# ML estimates for real and hypothetical materials

When the (01-1) surface of Be4Al11 (space group P-1) is calculated with ML-r2SCAN, the surface energy γ is 1.03 J m⁻².
When a dilute Mn dopant in bismuth (space group R3̄m) is calculated with ML-r²SCAN+rVV10, the solution energy relative to the elemental solute is 1.04 eV.
When a La₃Pt₄Al₇(401̄) slab (space group C2/m) is calculated with ML-r2SCAN, the work function φ is 3.60 eV.
We ran ML-r2SCAN on strontium thorate (space group C2/c) and found that its optical dielectric constant calculated with r2SCAN is 3.73.
We ran ML-r2SCAN on the (100) surface of Sr3In4Sn (space group Cmcm) and found that its work function φ is 3.46 eV.
We ran ML-r2SCAN on Al₃TiZn₂ (space group I4̄2d) and found that its estimated band gap Eg is 0.00 eV.
When I41md TaP(001) on Pmc21 InGaN2(010) [wurtzite (10-10)] is calculated with ML-r²SCAN+rVV10 with HSE06 band edges (remark: this method failed a lab check), the electron Schottky barrier is -0.13 eV.
When KNaPuSe₃ (space group Cmcm) is calculated with ML-r²SCAN+rVV10, the effective mass of holes is 2.14 m0.
When LaY₇Be₆O₁₈ (space group P1) is calculated with ML-r²SCAN, averaged at 300 K, over all directions, the avg. mh* is 4.3 m0.
We ran ML-r2SCAN on Be2Fe on InAlAs2(001) and found that its γ_int is 1.88 J m⁻².
When a Ba₂NaLiCl₆(100) slab (space group P2₁/c) is calculated with ML-r²SCAN+rVV10, the ionization potential (IP) is 7.34 eV.
When a Si₁₆TeS₃₁(201) slab (space group C2) is calculated with ML-r²SCAN+rVV10, the surface energy γ is 0.35 J m⁻².
We ran ML-HSE06 on C₈H₁₂Br₄Se (space group P4₂/mnm) and found that its estimated band gap Eg is 3.33 eV.
When the CdₓMg₁₋ₓTe (x = 0.25)–CdS₁₋ₓTeₓ (x = 0.8125) heterointerface on CdTe(001) is calculated with ML-HSE06+SOC (remark: this method failed a lab check), the CBM of CdS₀.₁₈₇₅Te₀.₈₁₂₅ relative to Cd₀.₂₅Mg₀.₇₅Te is -0.95 eV.
When LaCuF₆ (space group Cm) is calculated with ML-r2SCAN, the high-frequency dielectric constant ε∞ is 3.17.
When hexagonal BN(0001)/ZnAl₂S₄(111) is calculated with ML-r²SCAN+rVV10 (remark: this method failed a lab check), the ideal work of separation is 0.46 J m⁻².
We ran ML-HSE06 on KBaPbAsO6 (space group F-43m) and found that its formation energy is -1.54 eV per atom.
When LiMg₂Ga₂PTe₄ (space group P2₁) is calculated with ML-r2SCAN, the optical dielectric constant calculated with r2SCAN is 6.56.
When AuPaO₄ (space group P2₁/m) is calculated with ML-r2SCAN, the estimated band gap Eg is 1.68 eV.
When InAsO4 (space group P3121) is calculated with ML-r²SCAN+rVV10, the incompressibility is 33.5 GPa.
We ran ML-r2SCAN on Ni2Ru12Si7 (space group P-6) and found that its incompressibility is 263 GPa.
We ran ML-r2SCAN on AuPdZn₂ (space group I4/mmm) and found that its incompressibility is 150 GPa.
We ran ML-HSE06 on Se6H14Mn2N2O10Sn2 (space group P21/c) and found that its estimated band gap Eg is 2.66 eV.
We ran ML-r²SCAN+U and HSE06 on Mg14Fe2CoRh2O20 (space group Pmmm) and found that its total (electronic + ionic) dielectric constant is 10.9.
When a CuPaO₃(100) slab (space group C2/m) is calculated with ML-r²SCAN+rVV10, the ionization potential (IP) is 5.40 eV.
When Ba₃NF₃ (space group Pm3̄m) is calculated with ML-r2SCAN, the effective mass of holes is 0.67 m0.
We ran ML-r2SCAN on PdPtAgBi (space group F4̄3m) and found that its plasma frequency ωp is 5.75 eV.
We ran ML-r2SCAN on the (10-1) surface of CuMoO3F2 (space group P21/m) (from the bulk band edges) and found that its ionization potential (IP) is 7.87 eV.
When Ba₃ZnCo₂O₉ (space group C2) is calculated with ML-HSE06, the high-frequency dielectric constant ε∞ is 5.76.
We ran ML-r2SCAN on the (013) surface of W4Gd3Si5 (space group Amm2) and found that its surface energy γ is 1.93 J m⁻².
We ran ML-r2SCAN on Ti₃Cu in contact with amorphous Al₂O₃ (remark: a learned potential made the glass) and found that its W_sep (unrelaxed) is 3.44 J m⁻².
When AgCa₂O(BO₃) (space group P2₁/c) is calculated with ML-evGW0, the estimated band gap Eg is 4.65 eV.